ML estimates (not first-principles results).

tetragonal Sr2NiIr3Sn4 (space group P-4m2) was studied in ML-r²SCAN, where its plasma frequency equals 3.69 eV. Within ML-HSE06, monoclinic KRb3Th4Pd3PtS12 (space group P21/m) is found to have a predicted band gap of 1.31 eV. Within ML-r²SCAN with HSE06 band edges, InGaAs2(001) contacted by Er5Si3 (remark: this method failed a lab check; 4f levels left out) is found to have an electron barrier of -0.30 eV. V6WMn (space group Amm2) was studied in ML-r²SCAN, where its predicted band gap equals 0.00 eV. 1L ZrNCl/Cd(10-10) was studied in ML-r²SCAN+rVV10 with HSE06 band edges (remark: this method failed a lab check), where its electron barrier equals 0.16 eV. A hydrogen interstitial in tetragonal LiAcOS (space group P4/nmm) was studied in ML-r²SCAN with HSE06 band edges (remark: further charges may be stable), where its transition level above valence band (0/-1) equals 2.80 eV. Within ML-r²SCAN+rVV10, CoAl(110)/SrHfO3(001) (remark: this method failed a lab check) is found to have a work of separation of 1.53 J/m². the monoclinic TiS3(10-1)/orthorhombic Ta3I7(001) interface was studied in ML-r²SCAN+rVV10 with HSE06 band edges, where its valence offset (film less substrate) equals 0.15 eV. Within ML-r²SCAN on a learned potential's paths, manganese vacancy hopping in tetragonal dimanganese boride (space group I4/mcm) (path: the easiest) is found to have a migration barrier of 1.72 eV. Within ML-r²SCAN, crystalline V3Ag on amorphous ZrO2 (remark: a learned potential made the glass) is found to have a unrelaxed work of separation of 3.27 J/m². Within ML-r²SCAN+U, Li2Ni3RhO8 (space group C2/m) is found to have a mean electron effective mass of 1.90 m_e. LaRhHg2 (space group Cmcm) was studied in ML-r²SCAN, where its plasma frequency equals 3.66 eV.